Estimates for ideal, clean interfaces

According to ML-predicted r²SCAN+rVV10, a tetragonal CdSnP₂(101)/orthorhombic Ca₂SnO₄(010) stack has an ideal work of separation of 1.2 J m-2.

At the ML-predicted r²SCAN+rVV10 level, a tetragonal ZrH₂(101)/tetragonal BaTe₃(100) stack (remark: this method failed a lab check: work of separation) shows an ideal work of separation of 1.6 J m-2.